Surrogate-model predictions

With ML-r2SCAN, we obtain for vacancy-assisted P on Ti sites (with V_Ti) in Ti in P63/mmc (hcp) an energy barrier for diffusion (excluding formation) of 1.24 eV.
With surrogate HSE06, we obtain for interstitially diffusing Zr, q = +2 in silicon an energy barrier for diffusion (excluding formation) of 1.77 eV.
Calculations on interstitial S atoms carrying total charge 0 in zinc-blende GaSb with estimated r2SCAN yield a migration barrier of 0.75 eV.
Calculations on La on C moving with a neighbouring V_C in charge state +3 in SiC in F-43m (3C) with surrogate HSE06 yield a migration barrier of 5.93 eV.
With ML-estimated HSE06, we obtain for interstitially diffusing B in the -1 charge state in zinc-blende CdTe a migration barrier of 0.86 eV.
Calculations on F_i in the +1 charge state in zinc-blende ZnTe with ML-r2SCAN yield an activation energy for migration of 0.71 eV.
Calculations on Mn migration by the interstitial mechanism in HfSiO4 in I41/amd (zircon-type, charge +1) with ML-predicted r2SCAN yield a long-range migration barrier of 0.59 eV.
With surrogate r2SCAN, we obtain for the +4 state of interstitial W atoms in Cu2O in Pn-3m (cuprite) a migration enthalpy of 1.38 eV.